Estimates from a network trained on simulations for materials that may not exist:

We ran ML-r2SCAN on SrMgZnIn2 (I4mm) and found that its bulk modulus K is 44 GPa.
We ran ML-HSE06 on Cl on S's site in Na3Tm5Sc2S12 (P-4m2) (remark: further charges may be stable; 4f levels left out) and found that its transition level ε(0/+) measured from the VBM is 2.3 eV.
When a vacancy on the O sublattice in monoclinic SrYMgFeO6 (Pc, #7) (in the growth that favours it most) is calculated with ML-r2SCAN with HSE06 band edges (remark: further charges may be stable), the defect formation energy E^f for a mid-gap Fermi level is 0.5 eV.
We ran ML-r2SCAN on tetragonal Sr2ZrIr8PbGe6Si2 (P4/mmm, #123) and found that its bulk modulus K is 122 GPa.
We ran ML-r2SCAN+rVV10 with HSE06 band edges on a substitutional C impurity at the P site in cubic InP (indium(III) phosphide) (F-43m, #216) (in the growth that favours it most) (remark: further charges may be stable) and found that its defect formation energy E^f for a mid-gap Fermi level is 2.4 eV.
We ran ML-HSE06 on the (001) surface of MgTiS4 (P2/m) (from the bulk band edges) and found that its IP is 6.3 eV.
We ran an ML model of a dielectric-dependent hybrid with spin–orbit coupling on the KNbO3/BaxPb1−xHfO3 (x = 0.5) interface grown on SrHfO3(001) (remark: this method failed a lab check) and found that its band offset CBM(second layer) − CBM(first layer) is 1.8 eV.
When rhombohedral Sb3AsO6 (01-15) (R-3m, #166) is calculated with ML-r2SCAN, the IP is 6.0 eV.
We ran ML-r2SCAN+rVV10 on amorphous (Nb2O5)0.287(Ta2O5)0.264(TiO2)0.341(ZrO2)0.109 (remark: a learned potential made the glass) and found that its formation energy E_f is -3.0 eV/atom.
When tetragonal WNiCu2 (I4_1md, #109) is calculated with ML-r2SCAN, the intraband plasma frequency is 4.7 eV.
We ran ML-r2SCAN+rVV10 on monolayer ZrS3 on Cd(10-10) and found that its W_ad (unrelaxed) is 0.4 J/m².
We ran ML-r2SCAN with HSE06 band edges on a substitutional N impurity at the O site in barium tungsten oxide-II (remark: further charges may be stable) and found that its transition level ε(0/+) measured from the VBM is 2.1 eV.
We ran ML-r2SCAN+rVV10 on amorphous (SiO2)0.791(K2O)0.105(P2O5)0.058(MgO)0.047 (remark: a learned potential made the glass) and found that its formation energy E_f is -2.8 eV/atom.
We ran ML-r2SCAN+rVV10 on monoclinic NiV2Te6 (C2/m, #12) and found that its shear modulus G is 16 GPa.
When KMgBr3 (Pnma) is calculated with ML-r2SCAN+rVV10, the estimated electronic band gap is 4.7 eV.
When cubic SrZr3N4 (110) (Pm-3m, #221) is calculated with ML-r2SCAN+rVV10, the γ_surf is 1.3 J/m².
We ran ML-HSE06 with spin-orbit coupling on NaLi3Pb2F12 (Pmmm) and found that its estimated electronic band gap is 5.0 eV.
We ran an ML model of a learned potential on amorphous Mg0.51Si0.38Ta0.11O1.143N0.268 and found that its ρ is 3.6 g cm⁻³.
When tetragonal LiI (lithium iodide) (P4/nmm, #129) is calculated with ML-r2SCAN+rVV10, the shear modulus G is 7 GPa.
When the (101) surface of La5N4Cl (C2/m) is calculated with ML-r2SCAN+rVV10, the γ_surf is 0.8 J/m².
When monoclinic NdHfF7 (P2_1, #4) is calculated with ML-GW (G0W0@r2SCAN) (remark: 4f levels left out), the estimated electronic band gap is 11.3 eV.
We ran ML-r2SCAN with hybrid band edges on a Ca0.6Ti0.4O1.4/InGaAs2 gate stack (remark: a learned potential made the glass; this method failed a lab check) and found that its conduction-band offset ΔE_c (barrier for electrons) is 2.6 eV.
We ran ML-r2SCAN, without spin-orbit coupling, over all directions on BaPr2Gd2O7 (P21) and found that its electron effective mass m* is 1.8 m₀.
When orthorhombic Sb2Se3(100) deposited on orthorhombic Bi2TeO6(110) is calculated with ML-r2SCAN+rVV10 with HSE06 band edges, the band offset VBM(film) − VBM(substrate) is 1.9 eV.
When monoclinic RbSrHgBr5 (C2/c, #15) is calculated with ML-r2SCAN+rVV10, the effective mass of holes is 3 m₀.
We ran ML-r2SCAN+rVV10 on triclinic BiSiO3F (010) (P-1, #2) and found that its IP is 7.3 eV.
We ran ML-HSE06 with spin–orbit coupling on the AlxGa1−xP (x = 0.3125)/InxGa1−xP (x = 0.9375) interface grown on GaP0.9375Sb0.0625(110) (remark: this method failed a lab check) and found that its band offset CBM(second layer) − CBM(first layer) is -0.5 eV.
We ran ML-r2SCAN on rhombohedral Th3UP6 (R-3, #148) and found that its shear modulus G is 34 GPa.
We ran ML-r2SCAN+rVV10 with HSE06 band edges on the K interstitial in tetragonal AgHg2AlTe4 (I-42m, #121) (in the growth that favours it most) (remark: further charges may be stable) and found that its defect formation energy E^f for a mid-gap Fermi level is 1.4 eV.
When Zn0.4375Cd0.5625Se/In0.375Al0.3125Ga0.3125As on In0.1875Al0.8125As(001) is calculated with ML-HSE06 with spin–orbit coupling (remark: this method failed a lab check), the band offset VBM(first layer) − VBM(second layer) is -0.7 eV.
We ran an ML model of a dielectric-dependent hybrid with spin–orbit coupling on the β-Ga2O3/β-AlInxGa1−xO3 (x = 0.25) interface grown on β-Al1.25Ga0.75O3(010) (remark: this method failed a lab check) and found that its band offset CBM(second layer) − CBM(first layer) is 0.6 eV.
When the W host with I solute at T = 650 K is calculated with ML-r2SCAN, the free energy change per solute atom on segregation from the bulk to grain boundaries is -2.4 eV.